These calculated values have been blurred a little, so none is exact.

This section concerns Ti migration by the interstitial mechanism in HfZrO4 (Pc, ordered ferroelectric, charge +2, unpaired electrons: 2) (remark: r2SCAN's barrier changed by +0.37 eV from the smaller supercell to the larger, so it may not be converged in the cell's size; If the spin changes on the way, to 0 unpaired electrons, the barrier in r2SCAN could be as low as 2.49 eV; If the spin changes on the way, to 0 unpaired electrons, the barrier in HSE06 could be as low as 2.69 eV), whose Em (3D, upper bound) in approximate r2SCAN is 3.3 eV.
The approximate r2SCAN number for the Em (3D, upper bound) of interstitial vanadium diffusion in AlN (q=+2, unpaired electrons: 3) (remark: r2SCAN's barrier changed by +0.47 eV from the smaller supercell to the larger, so it may not be converged in the cell's size) is 3.11 eV.
For gallium-vacancy-assisted migration of gallium-site boron in β-Ga2O3 (#12, q=-3), the Em (3D, upper bound) at the approximate r2SCAN level of theory is about 3.63 eV.
Checked the approximate r2SCAN upper-bound migration barrier for 2D percolation within the (0 1 0) plane for Mg migration by the vacancy mechanism in HfO2 (Pca21, polar orthorhombic, on Hf's site, paired with a vacancy of Hf, charge -6) (remark: The guest and the vacancy have formal charges of one sign, so they may repel, and be kept together only by the definition) and got about 2.8 eV.
For the Em (3D, upper bound) for F_i migration in tetragonal TiSrO3 (#140, q=-1), the approximate r2SCAN value is about 1.4 eV.
Note on yttrium-vacancy-assisted migration of yttrium-site silicon in rhombohedral YOF (#166, q=-2): Em (3D, upper bound) with approximate r2SCAN is 5.4 eV.
Approximate r2SCAN Em (3D, upper bound) for Pd_i migration in ordered ferroelectric Hf0.5Zr0.5O2 (#7, q=0): about 2.38 eV.
The approximate r2SCAN Em (3D, upper bound) for oxygen-vacancy-assisted migration of oxygen-site fluorine in θ-Al2O3 (#12, q=+1) (remark: At the highest saddle the closed shell isn't the lowest electronic state) is about 5.00 eV.
The Em (3D, upper bound) for zinc-vacancy-assisted migration of zinc-site magnesium in ZnO (q=-2), according to approximate r2SCAN, is about 1.56 eV.
For K_i migration in wurtzite BeO (#186, q=+1), the Em (3D, upper bound) expected from approximate r2SCAN is 1.03 eV.
The upper-bound migration barrier for 2D percolation within the (0 1 0) plane for Na migration by the interstitial mechanism in HfO2 (Pca21, polar orthorhombic, charge +1) (remark: 2 of the search's elastic bands or relaxations gave no result, which could hide a lower path), according to approximate r2SCAN, is about 2.32 eV.
